{"formula": "Fe2Co3H5O10", "sg": "P21/c", "case": "neutral O vacancy, O-rich", "xc": "ML-r²SCAN", "defect formation energy [eV]": 2.9}
{"formula": "GeSi₃Ta₄", "sg": "R3", "case": "neutral missing Si atom (V_Si), at the Si-rich extreme", "xc": "ML-r²SCAN", "defect formation energy [eV]": 2.4}
{"formula": "BaGaO₃ScSnSr", "sg": "Pbcm", "case": "neutral missing Ba atom (V_Ba), at the Ba-rich extreme", "xc": "ML-r²SCAN", "defect formation energy [eV]": 3.4}
{"formula": "B₆O₁₂SZn₄", "sg": "I4̄3m", "case": "neutral missing Zn atom (V_Zn), at the Zn-rich extreme", "xc": "ML-r²SCAN", "defect formation energy [eV]": 6.9}
{"formula": "BaAu₂Ga₃ intermetallic", "sg": "C2/m", "case": "neutral missing Au atom (V_Au), at the Au-rich extreme", "xc": "ML-r²SCAN", "defect formation energy [eV]": 1.2}
{"formula": "Sr4V4O11", "sg": "R-3m", "case": "neutral O vacancy, O-rich", "xc": "ML-r²SCAN", "defect formation energy [eV]": 5.0}
{"formula": "AgCu₄Ni₅O₂₄PtSc₅", "sg": "P1", "case": "neutral missing O atom (V_O), at the O-rich extreme", "xc": "ML-r²SCAN", "defect formation energy [eV]": 0.9}
{"formula": "ISeTe₂", "sg": "P2₁/m", "case": "neutral missing I atom (V_I), at the I-rich extreme", "xc": "ML-r2SCAN+rVV10", "defect formation energy [eV]": 0.8}
{"formula": "NiO₆SnTlV", "sg": "Pc", "case": "neutral missing O atom (Va_O), at the O-rich extreme", "xc": "ML-r2SCAN+U", "defect formation energy [eV]": 3.4}
{"formula": "Zn2Sn2SbP3", "sg": "P2221", "case": "neutral P vacancy, P-rich", "xc": "ML-r²SCAN", "defect formation energy [eV]": 1.8}
{"formula": "MgCu₆Zn₅ intermetallic", "sg": "P6̄2m", "case": "neutral missing Mg atom (V_Mg), at the Mg-rich extreme", "xc": "ML-r²SCAN", "defect formation energy [eV]": 1.1}
{"formula": "Al₂O₉Pb₂Si₂", "sg": "Pbcn", "case": "neutral missing Pb atom (V_Pb), at the Pb-rich extreme", "xc": "ML-r²SCAN", "defect formation energy [eV]": 5.8}
{"formula": "lithium iron copper oxide (LiFe₅CuO₈)", "sg": "Pm", "case": "neutral missing Cu atom (V_Cu), at the Cu-rich extreme", "xc": "ML-r2SCAN+U", "defect formation energy [eV]": 0.2}
{"formula": "AuPdSi2", "sg": "P21", "case": "neutral Au vacancy, Au-rich", "xc": "ML-r²SCAN", "defect formation energy [eV]": 0.9}
{"formula": "rhodium palladium germanide (RhPd₃Ge₂)", "sg": "Pmc2₁", "case": "neutral missing Pd atom (V_Pd), at the Pd-rich extreme", "xc": "ML-DFT-LDA", "defect formation energy [eV]": 1.2}
{"formula": "O₈Pb₃SnSr₂Yb₆", "sg": "P1", "case": "neutral missing O atom (V_O), at the O-rich extreme", "xc": "ML-r²SCAN", "defect formation energy [eV]": 5.8}
{"formula": "Rb2ZnBr4", "sg": "P21/m", "case": "neutral Br vacancy, Br-rich", "xc": "ML-r2SCAN+rVV10", "defect formation energy [eV]": 3.2}
{"formula": "indium gallium nitride (In₂GaN₃)", "sg": "Cmc2₁", "case": "neutral missing In atom (V_In), at the In-rich extreme", "xc": "ML-r²SCAN", "defect formation energy [eV]": 5.8}
{"formula": "La₂Au₃In₄Sn intermetallic", "sg": "P4̄m2", "case": "neutral missing In atom (V_In), at the In-rich extreme", "xc": "ML-r²SCAN", "defect formation energy [eV]": 0.8}
{"formula": "magnesium cadmium telluride (MgCdTe₂)", "sg": "R3m", "case": "neutral missing Te atom (V_Te), at the Te-rich extreme", "xc": "ML-r2SCAN+rVV10", "defect formation energy [eV]": 3.0}
{"formula": "scandium hafnium oxide (Sc₁₅HfO₂₄)", "sg": "R3̄", "case": "neutral missing O atom (V_O), at the O-rich extreme", "xc": "ML-r²SCAN", "defect formation energy [eV]": 6.7}
{"formula": "In", "sg": "P6/mmm", "case": "neutral In vacancy (V_In), at the In-rich extreme", "xc": "ML-r²SCAN", "defect formation energy [eV]": 0.3}
{"formula": "cadmium indium telluride (CdInTe₂)", "sg": "R3̄m", "case": "neutral missing In atom (V_In), at the In-rich extreme", "xc": "ML-r²SCAN", "defect formation energy [eV]": 0.7}
{"formula": "strontium tungsten oxide (SrW₂O₇)", "sg": "Cmc2₁", "case": "neutral missing O atom (V_O), at the O-rich extreme", "xc": "ML-r²SCAN", "defect formation energy [eV]": 3.8}
{"formula": "PdW₇ intermetallic", "sg": "Im3̄m", "case": "neutral missing W atom (V_W), at the W-rich extreme", "xc": "ML-r²SCAN", "defect formation energy [eV]": 2.9}
{"formula": "calcium tantalum nitride (Ca₅TaN₅)", "sg": "Pbcm", "case": "neutral missing N atom (V_N), at the N-rich extreme", "xc": "ML-GGA-PBEsol", "defect formation energy [eV]": 3.2}
{"formula": "Sr₂PtNi intermetallic", "sg": "P2₁/m", "case": "neutral missing Ni atom (V_Ni), at the Ni-rich extreme", "xc": "ML-r²SCAN", "defect formation energy [eV]": 0.2}
{"formula": "W2Rh", "sg": "I4/mmm", "case": "neutral Rh vacancy, Rh-rich", "xc": "ML-r²SCAN", "defect formation energy [eV]": 3.1}
{"formula": "samarium titanium boride (SmTiB)", "sg": "P4/nmm", "case": "neutral missing Ti atom (V_Ti), at the Ti-rich extreme", "xc": "ML-r²SCAN", "defect formation energy [eV]": 3.0}
{"formula": "ZrTaN3", "sg": "R3c", "case": "neutral N vacancy, N-rich", "xc": "ML-r²SCAN", "defect formation energy [eV]": 3.3}
{"formula": "O₉Se₃Y₂", "sg": "P2₁/c", "case": "neutral missing Y atom (V_Y), at the Y-rich extreme", "xc": "ML-r²SCAN", "defect formation energy [eV]": 13.8}
{"formula": "yttrium calcium oxide (Y₃CaO₆)", "sg": "P1̄", "case": "neutral missing O atom (V_O), at the O-rich extreme", "xc": "ML-r²SCAN", "defect formation energy [eV]": 0.2}